Surrogate-model predictions

Compound, Functional, Remark, Result
La(001)/MnP-structured NiSi(210), estimated r2SCAN+rVV10, "this method has passed no lab check, and failed one on pairs that react", ideal work of separation (W_sep) 3.17 J/m^2
YB4(110) [P4/mbm]/RuAl2(101) [Fddd] interface, estimated r2SCAN+rVV10, this method failed a lab check: work of separation, separation work 3.29 J/m^2
Ca(110) [Fm-3m]/Ti5Si4(001) [P4_12_12] interface, estimated r2SCAN+rVV10, -, separation work 2.1 J/m^2
BaHfN2(001) [P4/nmm]/BaSnF6(11-20) [R-3] interface, estimated r2SCAN+rVV10, -, separation work 0.61 J/m^2